According to ML-r2SCAN, a (210) slab of Ga3KN (space group Pm-3m, No. 221) has a vacuum work function of 2.98 eV.
According to ML-r2SCAN, La5Rh2Sb (space group I4/mcm) has an E_f of -0.82 eV per atom.
At the ML-r²SCAN+rVV10 level, bilayer Ga2Se5 (remark: this method failed a lab check) shows a separation work of 0.282 J m-2.
At the ML-r2SCAN level, melt-quenched amorphous Al0.7Si0.3O1.18N0.314 (remark: a learned potential made the glass) shows an estimated band gap including tail states of 3.47 eV.
At the ML-r²SCAN+rVV10 level, a single P ↔ Ge site swap in Ba6GeP2 (space group C2/m, No. 12) (charge: 0) shows a formation energy of a close antisite pair of 0.00 eV.
At the ML-r²SCAN+rVV10 level, an Au(100) contact to 1L-MoTe2 shows an ideal work of separation (unrelaxed) of 0.86 J m-2.
According to ML-r²SCAN+U+rVV10, CuHfF6 (space group P4/mcc, No. 124) has an effective mass of electrons of 8.4 m_0.
At the ML-r²SCAN+rVV10 level, Rb2SnBr4 (space group P4/mmm) shows a shear modulus of 7.8 GPa.